Estimates, from a fitted model

For each compound: ML-estimated highest zone-center phonon frequency [cm-1]; ML-estimated heat conductivity [W m⁻¹ K⁻¹]; ML-estimated formation enthalpy [eV/atom]; ML-estimated melting point T_m [K]
Eu3SbO3, 440 1.4 -2.75 1738
copper thulium selenide CuTmSe3, 233 1.5 -1.10 1241
TaGa2 intermetallic, 273 14 -0.21 1503